Estimated by a model fitted to DFT

HfZrO4 (Pc), Ga on Zr's site next to Ti on Hf's site, an ordered alloy
functional: ML-predicted HSE
binding energy (positive if they attract) (between neutral defects): 0.22 eV

ferroelectric orthorhombic HfO<sub>2</sub>, pair made of barium incorporated on the hafnium sublattice and a potassium interstitial defect (Ba<sub>Hf</sub>–K<sub>i</sub>)
functional: ML-HSE
binding energy (positive if they attract) (Ba_Hf(-2) + K_i(+1) → Ba_Hf–K_i(-1)): 0.72 eV

wurtzite ZnO (P6<sub>3</sub>mc), pair made of a fluorine interstitial defect and a lithium interstitial defect (F<sub>i</sub>–Li<sub>i</sub>)
functional: ML-predicted HSE
binding energy (positive if they attract) (Fermi level at mid-gap): 0.84 eV

baddeleyite (ZrO<sub>2</sub>), pair made of barium incorporated on the zirconium sublattice and strontium incorporated on the zirconium sublattice (Ba<sub>Zr</sub>–Sr<sub>Zr</sub>)
functional: surrogate HSE
binding energy (positive if they attract) (Fermi level at mid-gap): -0.33 eV

theta-Al<sub>2</sub>O<sub>3</sub>, pair made of a copper interstitial defect and a potassium interstitial defect (Cu<sub>i</sub>–K<sub>i</sub>)
functional: ML-HSE
binding energy (positive if they attract) (between neutral defects): 2.13 eV

4H-SiC, pair made of iron incorporated on the carbon sublattice and a native silicon interstitial (Fe<sub>C</sub>–Si<sub>i</sub>)
functional: ML-estimated HSE
binding energy (positive if they attract) (between neutral defects): 3.28 eV

2H-MoS2 (P63/mmc), Fe on Mo's site next to Se on S's site
functional: ML-HSE
binding energy (positive if they attract) (Fe_Mo(0) + Se_S(0) → Fe_Mo–Se_S(0)): -0.05 eV

rhombohedral perovskite LaAlO<sub>3</sub>, pair made of lithium incorporated on the aluminum sublattice and a carbon interstitial defect (Li<sub>Al</sub>–C<sub>i</sub>)
functional: surrogate HSE
binding energy (positive if they attract) (Li_Al(-2) + C_i(-2) → Li_Al–C_i(-4)): -0.46 eV

wurtzite GaN (P6<sub>3</sub>mc), pair made of tellurium incorporated on the nitrogen sublattice and a hydrogen interstitial defect (Te<sub>N</sub>–H<sub>i</sub>)
functional: ML-estimated HSE
binding energy (positive if they attract) (Fermi level at the valence band's top): -0.52 eV

β-Ga<sub>2</sub>O<sub>3</sub> (C2/m), pair made of bromine incorporated on the oxygen sublattice and zinc incorporated on the gallium sublattice (Br<sub>O</sub>–Zn<sub>Ga</sub>)
functional: ML-estimated HSE
binding energy (positive if they attract) (Br_O(+1) + Zn_Ga(0) → Br_O–Zn_Ga(+1)): 0.54 eV

sphalerite (ZnS), pair made of carbon incorporated on the zinc sublattice and a carbon interstitial defect (C<sub>Zn</sub>–C<sub>i</sub>)
functional: estimated HSE
binding energy (positive if they attract) (Fermi level at mid-gap): 3.1 eV

wurtzite BeO (P6<sub>3</sub>mc), pair made of chlorine incorporated on the oxygen sublattice and lithium incorporated on the beryllium sublattice (Cl<sub>O</sub>–Li<sub>Be</sub>)
functional: estimated HSE
binding energy (positive if they attract) (between neutral defects): 9.12 eV